Surrogate-model predictions

When P6222 NbSi2(0001) on I4/mmm Pt2Si(101) is calculated with estimated r²SCAN+rVV10, the ideal work of separation (W_sep) is 3.46 J m-2. When a Pbcn FeAl3Si2(001)/R-3m LiRhO2(10-14) junction is calculated with estimated r²SCAN+rVV10 (remark: this method failed a lab check: work of separation), the ideal work of separation (W_sep) is 3.37 J m-2.